Properties predicted by machine learning for real and hypothetical materials (not first-principles results)

Within ML-r2SCAN, Ba$_{4}$La$_{2}$Sb$_{6}$Rh$_{9}$ [Fmm2, orthorhombic] is found to have a bulk modulus B of 75 GPa.
A neutral nitrogen vacancy in Ca$_{2}$IrInN [P4/mmm, tetragonal] (under nitrogen-rich conditions) was studied in ML-r2SCAN, where its defect formation energy equals 2.64 eV.
Within ML-r²SCAN+rVV10, a film of CoPt (001) [P4/mmm] on BaMoO$_{4}$ (101) [I4$_{1}$/a] (remark: this method failed a lab check) is found to have a work of separation of 0.76 J m-2.
BiNb$_{7}$O$_{19}$(10$\bar{1}$0) surface [P321, trigonal] (from the bulk band edges) was studied in ML-r2SCAN, where its ionization potential equals 7.41 eV.
amorphous zirconium lanthanum oxynitride (Zr$_{0.74}$La$_{0.26}$O$_{1.314}$N$_{0.371}$) was studied in ML-r²SCAN+rVV10 (remark: a learned potential made the glass), where its E-modulus equals 120 GPa.
Within ML-HSE06 with spin–orbit coupling, In0.1875Al0.8125N/In0.125Al0.625Ga0.25N on ZnO(0001) (remark: this method failed a lab check) is found to have a ΔE$_{c}$ (second layer relative to the first layer) of -0.02 eV.
Within ML-r²SCAN+U, CeNi16Si7O32 [P-43m] is found to have an electron effective mass m* of 18.8 m0.
Within ML-r²SCAN+rVV10, a (011)-oriented surface of bismuth phosphate (BiPO$_{4}$) [Ibca, orthorhombic] (from the bulk band edges) is found to have an ionization potential of 6.80 eV.